Estimated by a model fitted to DFT

monoclinic HfO2, Be substituting for Hf paired with an extra, interstitial N atom / surrogate HSE06 / E_B (neutral): 4.81 eV
wurtzite GaN, C on N's site next to interstitial N / ML-estimated HSE06 / neutral-state association energy: 2.59 eV
germanium, Te_Ge-V_Ge complex / ML-estimated HSE06 (remark: shallow levels aren't counted) / E(+1/0) − E_VBM: 0.02 eV
zinc-blende GaAs, B at a Ga site next to a Mn_i interstitial / ML-predicted HSE06 / binding energy (positive if they attract) (B_Ga(0) + Mn_i(+1) → B_Ga–Mn_i(+1)): 0.23 eV